These calculated values have been blurred a little, so none is exact.

For reference, the approximate HSE06 relative energy of an interstitial in bulk germanium (main interface site as zero) for Cu as an interstitial at the interface of GaAs on Ge(110) (1.46×10¹⁴ per cm²) (remark: another sort of site lies lower) is about 0.01 eV.
In this work, the segregation energy from bulk Si for the Ge/Si(111) heterojunction with Pb on an interfacial Ge or Si site (1.95·10¹⁴ at./cm²) at the approximate r²SCAN level is 0.0 eV.
Method: approximate r²SCAN; property: VBO (Ge relative to Si); structure: the interface of Ge on Si(110); value: 0.86 eV.
Our approximate r2SCAN+rVV10 with HSE06 band edges estimate of the CBO (MgPSe3 relative to InSe) for the MgPSe3/InSe vdW heterojunction is 0.83 eV.
Note on Mg on Ti's site next to Mg on Ti's site in tetragonal SrTiO3 (I4/mcm) (remark: sensitive to the host's soft mode; the perfect host can distort, which the reference lacks; the host may rearrange around Mg_Ti–Mg_Ti(-2); the host may rearrange around Mg_Ti(0)): binding energy (Mg_Ti^{2-} + Mg_Ti^{0} → (Mg_Ti–Mg_Ti)^{2-}, > 0 is attractive) with approximate HSE06 is about 0.3 eV.
At the approximate r²SCAN level, the total energy with the impurity replacing Ge in the interior of Ge minus that with it at the main interface site for the GaAs/Ge(110) heterojunction with Cl incorporated interstitially at the interface (1.46·10¹⁴ at./cm²) is about 0.52 eV.
Applied to diffusion of the Al_Y-V_Y complex in bixbyite yttrium oxide (Ia-3, No. 206, q=-3), approximate r²SCAN gives the maximum saddle-point energy of jumps in which the solute moves as 1.77 eV.
The approximate r²SCAN number for the relative energy of an interstitial in bulk germanium (main interface site as zero) of H in an interfacial interstitial site of the Ge-on-Si(110) heterostructure (1.59·10¹⁴ at./cm²) is 0.1 eV.
Question: For Ga migration by the vacancy mechanism in MgO (Fm-3m, rock-salt, on Mg's site, paired with a vacancy of Mg, charge -1), what is the maximum saddle-point energy of jumps in which the solute moves in approximate r²SCAN? Answer: about 1.92 eV.
Evaluating the segregation energy from bulk Ge for F in an interfacial interstitial site of the Ge-on-Si(001) heterostructure (0.84·10¹⁴ at./cm²) with approximate r²SCAN gives about -0.1 eV.
Approximate HSE06 with spin–orbit coupling predicts the CBO (Al0.0625Ga0.9375P relative to AlAs0.0625P0.9375) for AlP0.9375As0.0625/Ga0.9375Al0.0625P, strained to AlAs0.0625P0.9375 (001) to be 0.31 eV.
Using approximate r²SCAN, we find that the upper limit of the migration energy for three-dimensional diffusion for interstitial boron (B_i) diffusion in 4H-silicon carbide (P63mc, No. 186, q=+1) is 1.62 eV.
Modelling Te solute in Mo at 500 K with approximate r²SCAN, one finds that the most negative segregation energy is about -1.83 eV.
Method: approximate r2SCAN with HSE06 band edges; property: φBn; structure: Mo2N on GaP(001) (remark: this method failed its lab check); value: about 1.00 eV.
This section concerns B in place of Al, Ga or In at the interface of In0.5Al0.5As on In0.5Ga0.5As(001) (1.44×10¹⁴ per cm²), whose energy difference ΔE when replacing Ga in the fourth In0.5Ga0.5As atomic layer, measured from the main interface site in approximate HSE06 is about 0.0 eV.
The entry for a complex of a silicon atom occupying a germanium lattice site and an oxygen vacancy (SiGe–VO) in rutile germanium dioxide (P42/mnm, No. 136) records the approximate HSE06 binding energy (neutral pair from neutral constituents, > 0 is attractive) as about -0.6 eV.
